Estimated by a model fitted to DFT

estimated r2SCAN+rVV10 run on Mo3Si(100) grown on TiSi2(010) [Cmcm] finished: interface separation energy = 4.74 J/m^2
estimated r2SCAN+rVV10 run on NiTe2(0001) grown on PtTe(0001) finished: interface separation energy = 0.69 J/m^2
estimated r2SCAN+rVV10 run on C2/c CaAl4O7(100) on P4/nmm BiOI(001) finished: interface separation energy = 0.27 J/m^2
estimated r2SCAN+rVV10 run on P6/mmm VB2(10-12) on I-4 ZnAl2Te4(100) (remark: this method failed a lab check: work of separation) finished: interface separation energy = 1.44 J/m^2
estimated r2SCAN+rVV10 run on P6/mmm LaCu2(0001) on I-4 Ni3P(101) finished: interface separation energy = 3.14 J/m^2
estimated r2SCAN+rVV10 run on Mo3B2(201) grown on CuS2(100) finished: interface separation energy = 2.73 J/m^2
estimated r2SCAN+rVV10 run on Bi12SiO20(100) grown on SrGd2O4(001) finished: interface separation energy = 1.29 J/m^2
estimated r2SCAN+rVV10 run on Fm-3m Ag(110) on I4/mmm Dy2O2Te(101) (remark: this method failed a lab check: work of separation) finished: interface separation energy = 0.86 J/m^2
estimated r2SCAN+rVV10 run on Ru4Si3(001) grown on Ca3SiO(100) (remark: this method failed a lab check: work of separation) finished: interface separation energy = 2.07 J/m^2
estimated r2SCAN+rVV10 run on TiN(100) grown on NbPd3(001) finished: interface separation energy = 2.7 J/m^2
estimated r2SCAN+rVV10 run on P42/mnm IrO2(101) on Fm-3m LaMg3(111) finished: interface separation energy = 4.97 J/m^2
estimated r2SCAN+rVV10 run on LaGaO3(010) (orthorhombic perovskite structure) with an In(101) overlayer (remark: this method failed a lab check: a work of adhesion's change between two substrates) finished: work of interfacial separation per unit area = 1.59 J/m^2
estimated r2SCAN+rVV10 run on Ba2ZnN2(101) grown on SrWO4(101) finished: interface separation energy = 0.82 J/m^2
estimated r2SCAN+rVV10 run on Im-3m Cr(100) on Fd-3m Si(100) (remark: this method failed a lab check: work of separation) finished: interface separation energy = 3.49 J/m^2
estimated r2SCAN+rVV10 run on Ru2B3(10-10) grown on In(101) finished: interface separation energy = 2.27 J/m^2
estimated r2SCAN+rVV10 run on Ba4Sb2O(101) grown on WS2(0001) finished: interface separation energy = 0.44 J/m^2
estimated r2SCAN+rVV10 run on NbB2(11-20) grown on Hf3Te2(001) finished: interface separation energy = 0.76 J/m^2
estimated r2SCAN+rVV10 run on PbS(110) grown on Cs2TeCl6(110) finished: interface separation energy = 0.28 J/m^2
estimated r2SCAN+rVV10 run on TaN(10-11) [P-6m2] grown on Co2MnSi(110) finished: interface separation energy = 4.21 J/m^2
estimated r2SCAN+rVV10 run on TiIr3(110) grown on CuAu3(110) finished: interface separation energy = 4.35 J/m^2
estimated r2SCAN+rVV10 run on MoC(10-11) grown on Pd2B(101) finished: interface separation energy = 3.3 J/m^2
estimated r2SCAN+rVV10 run on Ti3Al(0001) grown on Au(110) finished: interface separation energy = 3.62 J/m^2
estimated r2SCAN+rVV10 run on TiS3(10-1) grown on CsBr(110) finished: interface separation energy = 0.28 J/m^2
estimated r2SCAN+rVV10 run on ReB2(11−20) (rhenium diboride structure) with a W(110) overlayer (remark: this method has passed no lab check, and failed one on pairs that react) finished: work of interfacial separation per unit area = 5.84 J/m^2
estimated r2SCAN+rVV10 run on IrO2(101) grown on PtSi(011) finished: interface separation energy = 2.9 J/m^2
estimated r2SCAN+rVV10 run on Sr3SnO(100) grown on La2SiO5(100) (remark: this method failed a lab check: work of separation) finished: interface separation energy = 1.43 J/m^2
estimated r2SCAN+rVV10 run on Cu(100) grown on NiB(111) finished: interface separation energy = 3.47 J/m^2
estimated r2SCAN+rVV10 run on Fddd TiSi2(111) on I4/mmm MoSi2(001) finished: interface separation energy = 2.65 J/m^2
estimated r2SCAN+rVV10 run on MgAg(110) grown on CuCrO2(1-102) (remark: this method failed a lab check: work of separation) finished: interface separation energy = 1.29 J/m^2
estimated r2SCAN+rVV10 run on P4/mbm YB4(110) on Fd-3m Ge(111) (remark: this method failed a lab check: work of separation) finished: interface separation energy = 2.91 J/m^2
estimated r2SCAN+rVV10 run on Immm Nb3B4(001) on Cmcm Nb2B3(010) finished: interface separation energy = 6.76 J/m^2
estimated r2SCAN+rVV10 run on Hf(10-10) grown on HfB2(10-11) finished: interface separation energy = 3.99 J/m^2